Machine-learning estimates, not calculations

When titanium diffusing interstitially in bixbyite diindium trioxide in Ia-3, no. 206 (+2 charge state) is calculated with surrogate r2SCAN meta-GGA, the migration barrier is 1.46 eV.
We ran ML-estimated HSE06 hybrid DFT on arsenic diffusing interstitially in diamond-cubic carbon in Fd-3m, no. 227 (-1 charge state) and found that its migration barrier is 4.01 eV.
We ran ML-estimated r2SCAN meta-GGA on hafnium diffusing interstitially in orthorhombic disilicon dinitride oxide in Cmc2_1, no. 36 (+4 charge state) and found that its migration barrier is 1.55 eV.
We ran ML-estimated HSE06 hybrid DFT on Ta migration by the interstitial mechanism in Al2O3 in R-3c (corundum, charge +1) and found that its migration barrier is 2.94 eV.
When Te migration by the vacancy mechanism in ZnS in F-43m (zinc-blende, on S's site, paired with a vacancy of S, charge +2) is calculated with ML-HSE06 hybrid DFT, the migration barrier is 1.95 eV.
When lutetium diffusing interstitially in zinc-blende boron monoarsenide in F-43m, no. 216 (+3 charge state) is calculated with ML-predicted r2SCAN meta-GGA, the migration barrier is 2.37 eV.
When ruthenium diffusing interstitially in monoclinic zirconium(IV) oxide in P2_1/c, no. 14 (+2 charge state) is calculated with estimated r2SCAN meta-GGA, the migration barrier is 3.51 eV.
When carbon diffusing interstitially in wurtzite beryllium monoxide in P6_3mc, no. 186 (neutral) is calculated with ML-r2SCAN meta-GGA, the migration barrier is 1.77 eV.
When carbon diffusing interstitially in β-trisilicon tetranitride in P6_3/m, no. 176 (neutral) is calculated with ML-r2SCAN meta-GGA, the migration barrier is 1.1 eV.
We ran surrogate HSE06 hybrid DFT on bismuth diffusing interstitially in ordered ferroelectric hafnium zirconate in Pc, no. 7 (+1 charge state) and found that its migration barrier is 1.37 eV.
When the iron–vacancy pair moving on the gallium sublattice in zinc-blende gallium monoarsenide in F-43m, no. 216 (-1 charge state) is calculated with surrogate r2SCAN meta-GGA, the migration barrier is 2.15 eV.
We ran ML-HSE06 hybrid DFT on arsenic diffusing interstitially in zircon-type ZrSiO4 in I4_1/amd, no. 141 (+3 charge state) and found that its migration barrier is 1.32 eV.